Machine-learning estimates, not calculations

## P-4m2 CdZnTe2(001) [zincblende (100)] on Fm-3m BaF2(110)
ML-r²SCAN+rVV10 results
work of separation W_sep: 0.5 J/m^2

## Cmc21 WP2(010) on Fm-3m BaTe(100)
ML-r²SCAN+rVV10 results
remark: this method failed a lab check: work of separation
work of separation W_sep: 0.6 J/m^2

## cubic HgPo(100)/tetragonal ZrO2(100) interface
ML-r²SCAN+rVV10 results
remark: this method failed a lab check: work of separation
work of separation W_sep: 0.5 J/m^2

## F-43m GaSb(111)B on P-3m1 MgBe2N2(0001)
ML-r²SCAN+rVV10 results
work of separation W_sep: 0.4 J/m^2

## Pm-3m YbHg(110) on Im-3m Mo(100)
ML-r²SCAN+rVV10 results
work of separation W_sep: 2.7 J/m^2

## cubic V3Ge(100)/tetragonal SnO2(110) interface
ML-r²SCAN+rVV10 results
remark: this method failed a lab check: work of separation
work of separation W_sep: 2.9 J/m^2

## TaN(11-20) [P-6m2]/orthorhombic CdUO4(010) interface
ML-r²SCAN+rVV10 results
remark: this method failed a lab check: work of separation
work of separation W_sep: 2.2 J/m^2

## Au(111)–β-NaFeO2-type LiGaO2(010) interface
ML-r²SCAN+rVV10 results
remark: this method failed a lab check: a work of adhesion's change between two substrates
work of separation W_sep: 0.9 J/m^2